Surrogate-model predictions

monoclinic HfO2 (P21/c), Al on Hf's site next to interstitial O by surrogate HSE06 (remark: shallow levels aren't counted) => transition level below conduction band (-1/-3) 2.91 eV